Estimated by a model fitted to DFT

A boron-for-gallium substitution adjacent to a chlorine-for-nitrogen substitution in α-GaN was studied in ML-estimated HSE06, where its binding energy (Fermi level at the valence band maximum, isolated defects minus complex) equals 1.01 eV.